Estimates, from a fitted model

# ML-estimated fundamental gap [electron-volts]
Pd0.25Ba0.75I2O6 (space group Pbca) 2.14
CsZr0.42W1.58O6 3.52
La10Zr2Te9O10 1.00
Rb6Ti2O7 4.29
Li4Gd2CdSe6 2.39
Rb0.5K0.5Br (space group Fm-3m) 6.95
CaZnP2O7 (space group P2_1/c) 6.47
Rb3Ag6SnSb7Te19 0.56
LiZnP0.72V0.28O4 3.70
WSe1.6Te0.4 (space group P-6m2) 1.53
Cu3NbS3.79Se0.21 2.53
SnH5CI1.4Br1.6N2 1.93
Cd2Hg5Na18Te16 1.60
TiSeO (space group P4/nmm) 0.50
Ba0.4Li2Sr0.6SnSe4 2.06
Ga0.01Ni0.99O (space group Fm-3m) 3.86